Output of a DFT surrogate (not calculations).

Compound  Space group  Case  Theory  Formation enthalpy [eV]
SrNiPdO₃  C2/m  neutral Ni vacancy (V(Ni)), Ni-rich chemical potentials  ML-r2SCAN  1.95
α-Mn-type Ti₅Re₂₄  -  neutral Re vacancy (V(Re)), Re-rich chemical potentials  ML-r2SCAN  1.97